At the ML model of a dielectric-dependent hybrid + spin-orbit coupling level, silver niobate/SrHfxSn1−xO3 (x = 0.25), strained to LaGaO3 (001) (remark: this method failed a lab check) shows a valence band step from SrHf0.25Sn0.75O3 to AgNbO3 of 1.55 eV.

According to an ML model of a dielectric-dependent hybrid + spin-orbit coupling, β-(AlxGa1−x)2O3 (x = 0.625)/β-AlxIn1−xGaO3 (x = 0.5), strained to β-Al0.5Ga1.5O3 (010) (remark: this method failed a lab check) has a valence band step from β-Al0.5In0.5GaO3 to β-Al1.25Ga0.75O3 of -0.32 eV.

At the ML model of a dielectric-dependent hybrid + spin-orbit coupling level, Sr0.5Pb0.5ZrO3/Sr0.5Ca0.5Sn0.75Ge0.25O3 on SrTiO3(001) (remark: this method failed a lab check) shows a valence band step from Sr0.5Ca0.5Sn0.75Ge0.25O3 to Sr0.5Pb0.5ZrO3 of 1.67 eV.

At the ML model of a dielectric-dependent hybrid + spin-orbit coupling level, sodium niobate/lead titanate, strained to Ca0.5Pb0.5Zr0.5Ge0.5O3 (001) (remark: this method failed a lab check) shows a valence band step from PbTiO3 to NaNbO3 of -1.11 eV.

According to an ML model of a dielectric-dependent hybrid + spin-orbit coupling, KNbO3/Na0.5Ag0.5TaO3 on KTaO3(001) (remark: this method failed a lab check) has a valence band step from Na0.5Ag0.5TaO3 to KNbO3 of -0.28 eV.

According to an ML model of a dielectric-dependent hybrid + spin-orbit coupling, β-Ga2O3/β-Al0.25In0.5Ga1.25O3 on β-In0.5Al1.5O3(010) (remark: this method failed a lab check) has a valence band step from β-Al0.25In0.5Ga1.25O3 to β-Ga2O3 of -0.16 eV.

At the ML model of a dielectric-dependent hybrid + spin-orbit coupling level, potassium niobate/K0.5Na0.5Ta0.5Nb0.5O3, strained to La0.5Y0.5ScO3 (001) (remark: this method failed a lab check) shows a valence band step from K0.5Na0.5Ta0.5Nb0.5O3 to KNbO3 of 0.09 eV.

At the ML model of a dielectric-dependent hybrid + spin-orbit coupling level, SrSnO3/KNb0.5Sb0.5O3 on SrTiO3(001) (remark: this method failed a lab check) shows a valence band step from KNb0.5Sb0.5O3 to SrSnO3 of -0.14 eV.

At the ML model of a dielectric-dependent hybrid + spin-orbit coupling level, BaxCa1−xTiO3 (x = 0.5)/KTaxNb1−xO3 (x = 0.75), strained to K0.5Ag0.5NbO3 (001) (remark: this method failed a lab check) shows a valence band step from KTa0.75Nb0.25O3 to Ba0.5Ca0.5TiO3 of 0.31 eV.

At the ML model of a dielectric-dependent hybrid + spin-orbit coupling level, SrxPb1−xHfO3 (x = 0.5)/lanthanum scandate, strained to K0.5Na0.5TaO3 (001) (remark: this method failed a lab check) shows a valence band step from LaScO3 to Sr0.5Pb0.5HfO3 of 0.73 eV.

At the ML model of a dielectric-dependent hybrid + spin-orbit coupling level, β-Sc0.5In0.25Ga1.25O3/β-Al1.25In0.5Ga0.25O3, strained to β-Al0.5Ga1.5O3 (010) (remark: this method failed a lab check) shows a valence band step from β-Al1.25In0.5Ga0.25O3 to β-Sc0.5In0.25Ga1.25O3 of 0.23 eV.

At the ML model of a dielectric-dependent hybrid + spin-orbit coupling level, PbSn0.5Ti0.5O3/SrZr0.5Hf0.5O3 on PrScO3(001) (remark: this method failed a lab check) shows a valence band step from SrZr0.5Hf0.5O3 to PbSn0.5Ti0.5O3 of 1.23 eV.

According to an ML model of a dielectric-dependent hybrid + spin-orbit coupling, PbZrxTi1−xO3 (x = 0.25)/LaAlxIn1−xO3 (x = 0.5), strained to CaZr0.5Ge0.5O3 (001) (remark: this method failed a lab check) has a valence band step from LaAl0.5In0.5O3 to PbZr0.25Ti0.75O3 of 1.28 eV.

At the ML model of a dielectric-dependent hybrid + spin-orbit coupling level, β-Al0.75In0.5Ga0.75O3/β-AlGaO3, strained to β-Al1.25Ga0.75O3 (001) (remark: this method failed a lab check) shows a valence band step from β-AlGaO3 to β-Al0.75In0.5Ga0.75O3 of 0.35 eV.

According to an ML model of a dielectric-dependent hybrid + spin-orbit coupling, SrZrxHf1−xO3 (x = 0.75)/lanthanum scandate, strained to NdScO3 (001) (remark: this method failed a lab check) has a valence band step from LaScO3 to SrZr0.75Hf0.25O3 of -0.55 eV.

At the ML model of a dielectric-dependent hybrid + spin-orbit coupling level, BaxSr1−xTiO3 (x = 0.5)/PbHfxGe1−xO3 (x = 0.25), strained to CaZrO3 (001) (remark: this method failed a lab check) shows a valence band step from PbHf0.25Ge0.75O3 to Ba0.5Sr0.5TiO3 of -0.50 eV.

At the ML model of a dielectric-dependent hybrid + spin-orbit coupling level, PbZrxTi1−xO3 (x = 0.5)/LaxBi1−xScO3 (x = 0.5), strained to LaInO3 (001) (remark: this method failed a lab check) shows a valence band step from La0.5Bi0.5ScO3 to PbZr0.5Ti0.5O3 of 0.26 eV.

According to an ML model of a dielectric-dependent hybrid + spin-orbit coupling, β-(AlxGa1−x)2O3 (x = 0.75)/β-Al0.5In0.25Ga1.25O3, strained to β-Ga2O3 (−201) (remark: this method failed a lab check) has a valence band step from β-Al0.5In0.25Ga1.25O3 to β-Al1.5Ga0.5O3 of -0.51 eV.

At the ML model of a dielectric-dependent hybrid + spin-orbit coupling level, NaTaxSb1−xO3 (x = 0.5)/YLuO3, strained to LaScO3 (001) (remark: this method failed a lab check) shows a valence band step from YLuO3 to NaTa0.5Sb0.5O3 of -0.73 eV.

At the ML model of a dielectric-dependent hybrid + spin-orbit coupling level, β-Al0.25In0.5Ga1.25O3/β-AlxIn1−xGaO3 (x = 0.75), strained to β-Al1.5Ga0.5O3 (010) (remark: this method failed a lab check) shows a valence band step from β-Al0.75In0.25GaO3 to β-Al0.25In0.5Ga1.25O3 of 0.17 eV.

At the ML model of a dielectric-dependent hybrid + spin-orbit coupling level, KxNa1−xNbO3 (x = 0.5)/KNbxSb1−xO3 (x = 0.75), strained to CaTiO3 (001) (remark: this method failed a lab check) shows a valence band step from KNb0.75Sb0.25O3 to K0.5Na0.5NbO3 of 0.25 eV.

According to an ML model of a dielectric-dependent hybrid + spin-orbit coupling, Ba0.5Sr0.5Zr0.25Ti0.75O3/K0.5Na0.5TaO3 on KTaO3(001) (remark: this method failed a lab check) has a valence band step from K0.5Na0.5TaO3 to Ba0.5Sr0.5Zr0.25Ti0.75O3 of 0.21 eV.

At the ML model of a dielectric-dependent hybrid + spin-orbit coupling level, KTaxNb1−xO3 (x = 0.5)/yttrium orthoaluminate, strained to NaTaO3 (001) (remark: this method failed a lab check) shows a valence band step from YAlO3 to KTa0.5Nb0.5O3 of 0.18 eV.

According to an ML model of a dielectric-dependent hybrid + spin-orbit coupling, CaxPb1−xSnO3 (x = 0.5)/strontium zirconate, strained to Ba0.5Sr0.5Sn0.25Ge0.75O3 (001) (remark: this method failed a lab check) has a valence band step from SrZrO3 to Ca0.5Pb0.5SnO3 of 1.29 eV.